Estimated by a model fitted to DFT

{"compound": "film of Nb3Au(100) on Cu2WS4(001)", "method": "estimated r2SCAN+rVV10", "remark": "this method failed a lab check: work of separation", "work of separation W_sep [J/m^2]": 2.09}
{"compound": "film of HfRu(100) on ErMg(111)", "method": "estimated r2SCAN+rVV10", "work of separation W_sep [J/m^2]": 3.98}